Al4GeO8 (C2/m), interstitial O, in the growth that favours it most by ML-r2SCAN with HSE06 band edges (remark: further charges may be stable) -> defect formation energy E^f for a mid-gap Fermi level 3.07 eV
SnZn2SiP4 (Pmn21), substitutional Sb on the Sn site (Sb(Sn)) by an ML model of the study of a defect (r2SCAN, against HSE06's band edges) (remark: further charges may be stable) -> E_f(defect) at EF = (EV + EC)/2 for the most favorable chemical potentials 1.06 eV